Estimated by a model fitted to DFT

h-boron nitride, F–Si defect pair (F_N–Si_B) / ML-estimated DFT-HSE06 (remark: shallow levels aren't counted) / (+3/+1) charge transition level below the CBM 4.94 eV
HfZrO4 in Pc, B on Zr's site next to N on O's site, an ordered alloy / ML-DFT-HSE06 (remark: shallow levels aren't counted) / (+1/-2) charge transition level below the CBM 3.09 eV
cubic yttrium sesquioxide in Ia-3, S–Zn defect pair (S_O–Zn_Y) / surrogate DFT-HSE06 (remark: shallow levels aren't counted) / (+3/+1) charge transition level below the CBM 4.09 eV
monoclinic hafnium(IV) oxide, Al–vacancy defect pair (Al_Hf–Va_Hf) / ML-estimated DFT-HSE06 (remark: shallow levels aren't counted) / (0/-1) charge transition level below the CBM 4.46 eV
4H-carborundum in P63mc, Sc–Sn defect pair (Sc_Si–Sn_Si) / surrogate DFT-HSE06 (remark: shallow levels aren't counted) / (0/-1) charge transition level below the CBM 2.61 eV
diamond cubic elemental silicon in Fd-3m, Co–Co defect pair (Co_i–Co_i) / ML-DFT-HSE06 (remark: shallow levels aren't counted) / (+1/0) charge transition level below the CBM 0.37 eV
2H-WSe2 in P63/mmc, Sn on W's site next to interstitial H / estimated DFT-HSE06 (remark: shallow levels aren't counted) / (0/-1) charge transition level below the CBM 1.26 eV
β-gallium sesquioxide, F–N defect pair (F_O–N_i) / ML-DFT-HSE06 (remark: shallow levels aren't counted) / (+1/0) charge transition level below the CBM 2.27 eV
cubic gallium monoarsenide, F–Lu defect pair (F_As–Lu_Ga) / ML-estimated DFT-HSE06 (remark: shallow levels aren't counted) / (0/-2) charge transition level below the CBM 0.11 eV
zinc-blende gallium monophosphide, Hf–vacancy defect pair (Hf_Ga–Va_P) / ML-estimated DFT-HSE06 (remark: shallow levels aren't counted) / (+2/0) charge transition level below the CBM 1.56 eV
wurtzite gallium mononitride, Cd–Zn defect pair (Cd_Ga–Zn_Ga) / surrogate DFT-HSE06 (remark: shallow levels aren't counted) / (-1/-2) charge transition level below the CBM 1.97 eV
indium gallium zinc oxide in P2/m, Lu–F defect pair (Lu_Ga–F_i), ordered alloy phase / estimated DFT-HSE06 (remark: shallow levels aren't counted) / (+1/0) charge transition level below the CBM 2.58 eV
zinc-blende GaSb in F-43m, Hf on Ga's site next to a vacancy of Ga / estimated DFT-HSE06 (remark: shallow levels aren't counted) / (-1/-2) charge transition level below the CBM 0.55 eV
alpha-Al2O3 in R-3c, Cd on Al's site next to W on Al's site / ML-estimated DFT-HSE06 (remark: shallow levels aren't counted) / (+1/0) charge transition level below the CBM 4.23 eV
rutile TiO2 in P42/mnm, Ga on O's site next to interstitial Mn / ML-predicted DFT-HSE06 (remark: shallow levels aren't counted) / (+5/+4) charge transition level below the CBM 1.4 eV
diamond-cubic germanium, Cu interstitial complexed with the vanadium interstitial / estimated DFT-HSE06 (remark: shallow levels aren't counted) / (+1/0) charge transition level below the CBM 0.15 eV
alpha-quartz silicon(IV) oxide in P3221, Lu–Sr defect pair (Lu_Si–Sr_Si) / ML-predicted DFT-HSE06 (remark: shallow levels aren't counted) / (-2/-3) charge transition level below the CBM 3.13 eV
rhombohedral LaAlO3 in R-3c, As on O's site next to Be on La's site / estimated DFT-HSE06 (remark: shallow levels aren't counted) / (+4/+2) charge transition level below the CBM 3.77 eV
wurtzite AlN in P63mc, Cl on N's site next to Sr on Al's site / ML-predicted DFT-HSE06 (remark: shallow levels aren't counted) / (+2/+1) charge transition level below the CBM 5.24 eV
zinc-blende InP in F-43m, W on In's site next to interstitial Mn / ML-predicted DFT-HSE06 (remark: shallow levels aren't counted) / (+1/0) charge transition level below the CBM 0.3 eV
fluorite ceric oxide, Be–Re defect pair (Be_Ce–Re_Ce) / ML-DFT-HSE06 (remark: shallow levels aren't counted) / (-2/-3) charge transition level below the CBM 0.11 eV
C in Fd-3m, Sn on C's site next to interstitial Na / ML-predicted DFT-HSE06 (remark: shallow levels aren't counted) / (+1/-1) charge transition level below the CBM 0.21 eV
zinc-blende SiGe in F-43m, Ga on Si's site next to vanadium (V, which isn't a vacancy) on Si's site, an ordered alloy / ML-estimated DFT-HSE06 (remark: shallow levels aren't counted) / (-1/-2) charge transition level below the CBM 0.14 eV
hexagonal lanthanum sesquioxide in P-3m1, Na–Si defect pair (Na_La–Si_O) / ML-estimated DFT-HSE06 (remark: shallow levels aren't counted) / (0/-2) charge transition level below the CBM 1.98 eV